Ga4Ti5Au (#123) / ML-r²SCAN / resistivity times mean free path along best axis 10 ×10⁻¹⁶ Ω m²
InGe4Al (#38) / ML-r²SCAN / permittivity at 633 nm (ε1) 15